Predictions of a model fitted to DFT for possibly hypothetical materials:

According to ML-r2SCAN meta-GGA, Ni2Bi2Te3Pt2O14 (C2/m) (T/K = 300) has a κ_lat without phonon-isotope scattering of 2.6 W m⁻¹ K⁻¹.
According to ML-r2SCAN meta-GGA, Ru7WSe16 (Pnnm) (temperature: 300) has a directionally averaged lattice thermal conductivity κ_l at 300 K for a monoisotopic composition (Peierls–Boltzmann equation, r2SCAN) of 15 W m⁻¹ K⁻¹.
At the ML-r²SCAN+U level, Sr3CoRuO6 (C2/c) (T/K = 300) shows a κ_lat without phonon-isotope scattering of 3.1 W m⁻¹ K⁻¹.
According to ML-r2SCAN meta-GGA, La2BiSbO7 (Imma) (T/K = 300) has a κ_lat without phonon-isotope scattering of 2.4 W m⁻¹ K⁻¹.
According to ML-r2SCAN meta-GGA, Cs4Mg2PbSi (Pmmn) (temperature: 300) has a directionally averaged lattice thermal conductivity κ_l at 300 K for a monoisotopic composition (Peierls–Boltzmann equation, r2SCAN) of 0.4 W m⁻¹ K⁻¹.
At the ML-r²SCAN+rVV10 level, YCuSeS (P3m1) shows a directionally averaged lattice thermal conductivity κ_l at 300 K for a monoisotopic composition (Peierls–Boltzmann equation, r2SCAN) of 3 W m⁻¹ K⁻¹.
At the ML-r2SCAN meta-GGA level, Gd2Hf2O7 (Fd-3m) (temperature: 300) shows a directionally averaged lattice thermal conductivity κ_l at 300 K for a monoisotopic composition (Peierls–Boltzmann equation, r2SCAN) of 1.7 W m⁻¹ K⁻¹.
According to ML-r²SCAN+rVV10, MnBrClO4 (Ccce) (T/K = 300) has a κ_lat without phonon-isotope scattering of 2.2 W m⁻¹ K⁻¹.
According to ML-r2SCAN meta-GGA, BaCuGaP2 (P2_1/c) (T/K = 300) has a κ_lat without phonon-isotope scattering of 2.5 W m⁻¹ K⁻¹.
At the ML-r²SCAN+D4 level, ordered GaGe3Se2.5S4.5 (P2_1/m) (temperature: 300) shows a directionally averaged lattice thermal conductivity κ_l at 300 K for a monoisotopic composition (Peierls–Boltzmann equation, r2SCAN) of 2.4 W m⁻¹ K⁻¹.
According to ML-r2SCAN meta-GGA, Ca(BrO3)2·H2O (P2_1/c) has a directionally averaged lattice thermal conductivity κ_l at 300 K for a monoisotopic composition (Peierls–Boltzmann equation, r2SCAN) of 1.4 W m⁻¹ K⁻¹.
At the ML-r²SCAN+rVV10 level, Ni7PtGa16S32 (Cm) shows a directionally averaged lattice thermal conductivity κ_l at 300 K for a monoisotopic composition (Peierls–Boltzmann equation, r2SCAN) of 4 W m⁻¹ K⁻¹.
At the ML-r2SCAN meta-GGA level, ordered BeSn0.5Ge0.5Sb2 (I-4) shows a directionally averaged lattice thermal conductivity κ_l at 300 K for a monoisotopic composition (Peierls–Boltzmann equation, r2SCAN) of 24 W m⁻¹ K⁻¹.
At the ML-r2SCAN meta-GGA level, SnTiO4 (P2/c) (T/K = 300) shows a κ_lat without phonon-isotope scattering of 11 W m⁻¹ K⁻¹.
According to ML-r²SCAN+rVV10, Mg29V3Cr2FeO36 (P-3m1) (T/K = 300) has a κ_lat without phonon-isotope scattering of 23 W m⁻¹ K⁻¹.
According to ML-r²SCAN+rVV10, CuCdBeAlS4 (I-4) (temperature: 300) has a directionally averaged lattice thermal conductivity κ_l at 300 K for a monoisotopic composition (Peierls–Boltzmann equation, r2SCAN) of 7 W m⁻¹ K⁻¹.